Estimates for ideal, clean interfaces

Within ML-r2SCAN+rVV10, a hexagonal Ru(101̄1)/cubic BeSe(100) junction (remark: this method failed a lab check: work of separation) is found to have a work per unit area to separate the interface into two free surfaces of 2.16 J/m2. a tetragonal HfH₂(112)/tetragonal Ta₂Se(001) junction was studied in ML-r2SCAN+rVV10, where its work per unit area to separate the interface into two free surfaces equals 1.26 J/m2. Cmcm CaTi2O4(010) on I4/mmm In(001) was studied in ML-r2SCAN+rVV10, where its work per unit area to separate the interface into two free surfaces equals 1.31 J/m2. a hexagonal WB₂(0001)/trigonal La₂O₃(0001) junction was studied in ML-r2SCAN+rVV10 (remark: this method failed a lab check: work of separation), where its work per unit area to separate the interface into two free surfaces equals 1.77 J/m2.